Learned estimates of DFT results for possibly hypothetical materials (not calculations).

Q: What does ML-DFT-r2SCAN give for ZrBa₃Fe₂ in Cmcm?
A: The estimated band gap is 0.0 eV.

Q: What does ML-r²SCAN+U give for Na₃LiCrSbO₆ in C2?
A: The estimated band gap is 3.2 eV.